Machine-learning estimates, not calculations

cubic Laves phase YNi$_{2}$(111) covered by hexagonal NbB$_{2}$(10$\bar{1}$1)
functional: estimated r2SCAN+rVV10
work of separation W$_{sep}$: 3.39 J/m²